Task: estimate the ML-r2SCAN result for Al1 Pt1 Sr1(10-11) (space group P-3m1).
Answer: surface formation energy 0.78 J/m^2

Q: What does ML-r²SCAN+rVV10 give for Ba1 K2 S4 Th1 (space group P2/m)?
A: The hole effective mass is 1.57 m0.

Q: What does ML-r²SCAN+rVV10 give for Immm RbO(001) on P-4m2 CdZnTe2(100) [zincblende (110)] (remark: this method failed a lab check)?
A: The W_sep is 0.27 J/m^2.

Q: What does ML-HSE06+SOC give for the In0.25Al0.75As0.3125Sb0.6875/Al0.0625Ga0.9375Sb interface, coherently strained to (110)-oriented Ge (remark: this method failed a lab check)?
A: The VBO (In0.25Al0.75As0.3125Sb0.6875 − Al0.0625Ga0.9375Sb) is -0.46 eV.

Task: estimate the ML-r2SCAN result for YSbO4 (space group Cmmm).
Answer: ε_∞ (r2SCAN) 3.95

Q: What does ML-r²SCAN+rVV10 give for Y2MgCdTe3O2 (space group P-1)?
A: The hole effective mass is 0.51 m0.

Task: estimate the ML model of the study of adsorption in HSE06+D4 (starting from r²SCAN+rVV10's structures) result for Cs3 Ge1 Te3(110) (space group C2/c).
Answer: O adsorption energy (HSE06+D4) 1.39 eV

Task: estimate the ML-r2SCAN result for Ge2 La1 Mo1 Pd1 (space group P4/nmm).
Answer: plasma frequency 3.10 eV

Q: What does ML-r²SCAN+rVV10 with HSE06 band edges give for interstitial Te in Ge1 Hf1 S3 Te1 (space group Cm) (Δμ at the growth limit of lowest defect ΔH_f) (remark: further charges may be stable)?
A: The defect formation energy at mid-gap is 1.83 eV.

Task: estimate the ML-r²SCAN, quasi-harmonic to first order result for Be1 Cd3 S4 (space group I-42m).
Answer: direction-averaged linear expansion coefficient α_L(300 K) computed with the r2SCAN functional 5.9 10⁻⁶/K

Q: What does ML-r²SCAN with HSE06 band edges give for the 6H-SiC(0001)/Ca2In interface (remark: this method failed a lab check)?
A: The n-type Schottky barrier is 0.97 eV.

Q: What does ML-r²SCAN+rVV10 with HSE06 band edges give for the Sc(0001)/single-layer PtSe2 contact (remark: this method failed a lab check)?
A: The n-type Schottky barrier is 1.38 eV.

Task: estimate the ML-r²SCAN+rVV10 result for C11H10ZnBr2O5 (space group P-1).
Answer: rigidity modulus 7.3 GPa

Task: estimate the ML-r2SCAN result for AuTiRuO6 (space group P2/m).
Answer: E_f -1.49 eV atom⁻¹

Task: estimate the ML-r²SCAN+rVV10 result for Mg(CO3)2·6H2O (space group P21/c).
Answer: average electron effective mass 0.96 m0

Task: estimate the ML-r2SCAN result for Cr2 Na2 O17 Ra6 Ru2 (space group P63/mmc).
Answer: E_f -2.35 eV atom⁻¹